Machine-learning estimates for real and hypothetical materials (not calculations):

amorphous (TiO2)0.765(B2O3)0.154(La2O3)0.08 by ML-r2SCAN+rVV10 (remark: a learned potential made the glass) => elastic modulus 98 GPa
junction between KTaO3 and SrZrO3 on Ba0.5Pb0.5TiO3(001) by an ML model of a dielectric-dependent hybrid + SOC (remark: this method failed a lab check) => valence band step from SrZrO3 to KTaO3 0.23 eV
two-layer ThLaTe6 by ML-r2SCAN+rVV10 (remark: this method failed a lab check) => work of adhesion (Wad) 0.364 J/m^2
monolayer WS2 on NbC(100) by ML-r2SCAN+rVV10 with HSE06 band edges (remark: this method failed a lab check) => barrier height ΦBn 0.23 eV
Sn (space group I4_1/amd), dilute-limit Cu incorporation by ML-r2SCAN => enthalpy of dissolution of the solute from its elemental form 0.75 eV
Al4In3GaCu8S16 (space group P2/c) by ML-r2SCAN => ε_inf 7.09
amorphous Si0.41Al0.33Ta0.26O1.152N0.542 by an ML model of a learned potential => dens. 4.38 g/cm³
Ce (111)–Y2SiO5 (001) interface by ML-r2SCAN+rVV10 (remark: this method failed a lab check) => separation work 1.41 J/m^2
Na2S2O3 (space group P2_1/c), S_Na–Na_S double antisite, charge: 0 by ML-r2SCAN => ΔE for site exchange of a nearby atom pair 3.11 eV
amorphous Mg27Ga13Te60 (at.%) by ML-r2SCAN+D3 (remark: a learned potential made the glass) => formation energy -0.56 eV/atom
junction between Ba0.5Pb0.5Hf0.25Ti0.75O3 and Ba0.5Sr0.5Sn0.75Ge0.25O3 on LaInO3(001) by an ML model of a dielectric-dependent hybrid + SOC (remark: this method failed a lab check) => valence band step from Ba0.5Sr0.5Sn0.75Ge0.25O3 to Ba0.5Pb0.5Hf0.25Ti0.75O3 0.85 eV
GeV3OS4 (space group Cmmm) by ML-r2SCAN+rVV10 => ħω_p 1.84 eV